Estimates, from a fitted model

Columns: ML-estimated atomic volume Ω [Å³]; ML-estimated highest phonon frequency [cm⁻¹]
Li3ErAs2O8: 11.82, 921
PH6AuC2N2O2: 10.90, 3199
H4RhC5BrN2O2: 13.52, 3500
Ho2Se3O9: 15.15, 877
S4Br2O15: 15.18, 1228
RbLiIn2Mo3S13: 25.5, 528
Pr2Zn2SiO7: 12.93, 905
K0.25Na0.75SbO3: 13.64, 795